formula  space group  system  method  result
LiYFeSi2B5  P1, triclinic  (1 0 0)-oriented surface  an ML model of the study of adsorption in HSE06+D4 (starting from r2SCAN's structures)  adsorption energy of O by HSE06+D4 -1.81 eV
Rh7Au  Fm-3m  (111) surface  ML-DFT (r2SCAN)  adsorption energy of H by r2SCAN -0.69 eV
Ca2RhF6  P-3m1, trigonal  (0001)-oriented surface  an ML model of the study of adsorption in HSE06 (starting from r2SCAN's structures)  adsorption energy of H by HSE06 -0.05 eV
CuTiTe2  Pmn21, orthorhombic  (2 1 1)-oriented surface  an ML model of the study of adsorption in HSE06 (starting from r2SCAN's structures)  adsorption energy of H by HSE06 -0.09 eV
Zr3Al  P42/n  (110) surface  ML-RPBE  adsorption energy of H by RPBE -0.90 eV
LaTh2Si6  P6/mmm  (21-31) surface  an ML model of the study of adsorption in HSE06 (starting from r2SCAN's structures)  adsorption energy of H by HSE06 -0.19 eV
Co2Ni  P-3m1, trigonal  (01-12)-oriented surface  ML-DFT (r2SCAN)  adsorption energy of O by r2SCAN -0.32 eV
TaNbN2  R-3m, rhombohedral  (10-14)-oriented surface  ML-DFT (r2SCAN)  adsorption energy of O by r2SCAN -1.42 eV